Values estimated by a neural network for possibly hypothetical materials (not simulated directly).

ML-r2SCAN+rVV10 run on Pnma Cs2S(001) on P63/mmc Na3P(0001) (remark: this method failed a lab check) finished: work of separation W_sep = 0.42 J m-2